Estimates, from a fitted model

# ML-estimated elastic stiffness c_44 [GPa]
CdMn = 64
PtRh3 = 162
indium arsenate = 51
DyBr2.96Cl0.04 = 6.9
lutetium hexaboride = 38.8
Zn0.74Fe0.18Mg0.064Ag0.016Al2O4 = 140
BaF3Na = 28.7
CaSn2 = 28.3
Ti0.2Sc0.8 = 33.6
Fe0.931In0.019O = 49.2
Fe3W = 119
Te6.09Mo3Pb0.91 = 27.2
Ti5V3Ni6Pt3 = 83
Rb2AgBiBr6 = 7.7
Ba10Sb9 = 17.8
B4Lu2N3Ni4Ta8 = 134